A fitted model's guesses for real and hypothetical materials:

With an ML model of a learned potential, we obtain for amorphous Mg₀.₄₄Y₀.₃₃Si₀.₂₃O₁.₃₉₅ a mass density of 3.80 g/cc.
With ML-DFT-r2SCAN, we obtain for the (01-12) face of Ba₄Eu₆H₁₅I₅ (R-3c) an ionization potential (IP) of 2.36 eV.
Calculations on Mn in Cu at 700 K with ML-DFT-r2SCAN yield a free energy of grain boundary segregation of -0.23 eV.
Calculations on AlB₃C₃ (P2₁/c) (temperature: 300) with ML-DFT-r2SCAN yield an average lattice thermal conductivity κL at 300 K without isotope scattering (Boltzmann transport equation, r2SCAN) of 45 W m-1 K-1.
Calculations on In0.6875Ga0.3125P/Al0.25Ga0.75As on InP(001) with ML-HSE06+SOC (remark: this method failed a lab check) yield a VBM of In₀.₆₈₇₅Ga₀.₃₁₂₅P relative to Al₀.₂₅Ga₀.₇₅As of -0.36 eV.
Calculations on Nb₃B₄(001) covered by SiTe₂(01-11) with ML-r2SCAN+rVV10 (remark: this method failed a lab check) yield an ideal work of separation of 3.01 J m⁻².
Calculations on the a-SiO₂/a-HfO₂ interface with Sr–Th oxide interlayer (cation ratio 75:25) with ML-DFT-r2SCAN (remark: a learned potential made the glass; this method failed a lab check; the HfO2 is largely crystalline) yield a ΔVth of -0.984 V.
With ML-r2SCAN+D3, we obtain for amorphous As32Sb11S57 (remark: a learned potential made the glass) a predicted electronic band gap ignoring tail states of 1.97 eV.
Calculations on TiRh₃ deposited on Ge(001) with ML-r2SCAN with HSE06 band edges (remark: this method failed a lab check) yield a barrier height ΦBn of 0.60 eV.
Calculations on amorphous Nb₀.₅₅Ge₀.₂₅Ta₀.₂O₂.₃₇₅ with ML-r2SCAN with HSE06's shift (remark: a learned potential made the glass; this method failed a lab check) yield a predicted optical gap E_opt from Tauc extrapolation of 4.37 eV.
Calculations on the ZnPdF₆(01-12)/CaMg₂Bi₂(0001) heterojunction with ML-r2SCAN+rVV10 with HSE06 band edges yield a VBM of ZnPdF₆ relative to CaMg₂Bi₂ of -3.42 eV.
With ML-r2SCAN with HSE06 band edges, we obtain for CrP2 on Si(110), with segregated Sc (remark: this method failed a lab check) a barrier height ΦBn of 0.30 eV.
Calculations on the Sn/InGaAs (In fraction 0.375) heterojunction, coherently strained to (001)-oriented GaAs with ML-HSE06+SOC (remark: this method failed a lab check) yield a VBM of Sn relative to In₀.₃₇₅Ga₀.₆₂₅As of 0.55 eV.
Calculations on Cr₂GeO₅ (P4₁) with ML-r2SCAN+U and HSE06 yield a static relative permittivity of 9.7.
Calculations on Pd₃Sn (R32) with ML-DFT-r2SCAN (remark: without LO-TO splitting) yield a highest phonon wavenumber at q = 0 (without LO–TO splitting) of 195 1/cm.
With ML-r2SCAN+rVV10, we obtain for the (130) surface of Ba4CdO5 (I4) an ionization potential (IP) of 3.24 eV.
Calculations on amorphous Al₀.₆₄B₀.₂₄P₀.₁₂O₁.₆₂ with ML-r2SCAN+rVV10 (remark: a learned potential made the glass) yield a tensile modulus of 104 GPa.
Calculations on ZnCdHgTe₃ (Pmn2₁) with ML-DD-r2SCANH with spin-orbit coupling yield a predicted E_gap of 1.11 eV.
Calculations on Cl₃NbO₄ (P4₁22) with ML-DFT-HSE06 (remark: without LO-TO splitting) yield a highest phonon wavenumber at q = 0 (without LO–TO splitting) of 1042 1/cm.
Calculations on amorphous Sn82Se11Ge7 oxide with ML-r2SCAN+rVV10 (remark: a learned potential made the glass) yield a tensile modulus of 111 GPa.
Calculations on KTaO3/LaAl0.25Lu0.75O3 on KTaO3(001) with an ML model of a dielectric-dependent hybrid+SOC (remark: this method failed a lab check) yield a VBM of KTaO₃ relative to LaAl₀.₂₅Lu₀.₇₅O₃ of -0.57 eV.
Calculations on amorphous Ge₀.₃₇P₀.₀₅Te₀.₅₈ with ML-r2SCAN with HSE06's shift (remark: a learned potential made the glass; this method failed a lab check) yield a predicted optical gap E_opt from Tauc extrapolation of 0.39 eV.
Calculations on Tl₂YbTe₃ (C2/m) with ML-r2SCAN+rVV10 yield a K0 of 34.2 GPa.
With ML-r2SCAN+rVV10, we obtain for amorphous Ge₀.₁₁Si₀.₃₅Te₀.₅₄ (remark: a learned potential made the glass) an energy of formation from the elements of 0.05 eV atom⁻¹.